Surrogate-model predictions for known or invented materials (not simulated directly):

Calculations on the junction between Ga₀.₃₇₅Al₀.₆₂₅As and Ga₀.₅₆₂₅Al₀.₄₃₇₅As (substrate: GaAs(110)) with ML-HSE06 + spin-orbit coupling (remark: this method failed a lab check) yield an E_c(Al₀.₄₃₇₅Ga₀.₅₆₂₅As) - E_c(Al₀.₆₂₅Ga₀.₃₇₅As) of 0.06 eV.

With ML-HSE06 + spin-orbit coupling, we obtain for the junction between Ge₀.₄₀₆₂₅Si₀.₅₉₃₇₅ and Ge₀.₀₆₂₅Si₀.₉₃₇₅ (substrate: Ge(001)) (remark: this method failed a lab check) an E_c(Si₀.₉₃₇₅Ge₀.₀₆₂₅) - E_c(Si₀.₅₉₃₇₅Ge₀.₄₀₆₂₅) of -0.30 eV.

With ML-HSE06 + spin-orbit coupling, we obtain for the junction between Ga₀.₈₇₅In₀.₁₂₅As and Cd₀.₈₁₂₅Mg₀.₁₈₇₅S₀.₈₁₂₅Te₀.₁₈₇₅ (substrate: InSb(001)) (remark: this method failed a lab check) an E_c(Cd₀.₈₁₂₅Mg₀.₁₈₇₅S₀.₈₁₂₅Te₀.₁₈₇₅) - E_c(In₀.₁₂₅Ga₀.₈₇₅As) of 0.70 eV.

With ML-HSE06 + spin-orbit coupling, we obtain for the junction between In₀.₅Ga₀.₅As₀.₄₃₇₅P₀.₅₆₂₅ and GaP₀.₅₆₂₅As₀.₄₃₇₅ (substrate: GaAs(001)) (remark: this method failed a lab check) an E_c(GaAs₀.₄₃₇₅P₀.₅₆₂₅) - E_c(In₀.₅Ga₀.₅As₀.₄₃₇₅P₀.₅₆₂₅) of 0.32 eV.

Calculations on the junction between Cd₀.₅Hg₀.₅Se and InAs (substrate: In₀.₈₇₅Al₀.₁₂₅As(001)) with ML-HSE06 + spin-orbit coupling (remark: this method failed a lab check) yield an E_c(InAs) - E_c(Hg₀.₅Cd₀.₅Se) of 0.24 eV.

With ML-HSE06 + spin-orbit coupling, we obtain for the junction between In₀.₂₅Al₀.₁₂₅Ga₀.₆₂₅As and Ga₀.₆₂₅Al₀.₃₇₅P (substrate: AlAs₀.₁₂₅Sb₀.₈₇₅(001)) (remark: this method failed a lab check) an E_c(Al₀.₃₇₅Ga₀.₆₂₅P) - E_c(In₀.₂₅Al₀.₁₂₅Ga₀.₆₂₅As) of 0.19 eV.

With ML-HSE06 + spin-orbit coupling, we obtain for Hg0.1875Cd0.0625Mg0.75S0.875Se0.125/AlAs0.25P0.75 on GaAs(001) (remark: this method failed a lab check) an E_c(AlAs₀.₂₅P₀.₇₅) - E_c(Hg₀.₁₈₇₅Cd₀.₀₆₂₅Mg₀.₇₅S₀.₈₇₅Se₀.₁₂₅) of 0.10 eV.

With ML-HSE06 + spin-orbit coupling, we obtain for the junction between InP₀.₆₈₇₅As₀.₃₁₂₅ and In₀.₆₈₇₅Al₀.₃₁₂₅As₀.₂₅P₀.₇₅ (substrate: InP(001)) (remark: this method failed a lab check) an E_c(In₀.₆₈₇₅Al₀.₃₁₂₅As₀.₂₅P₀.₇₅) - E_c(InAs₀.₃₁₂₅P₀.₆₈₇₅) of 0.45 eV.